At the ML-r2SCAN level, radium iridium oxide (Ra₄Ir₂O₉) (#164) shows a net magnetization of 0.168 T.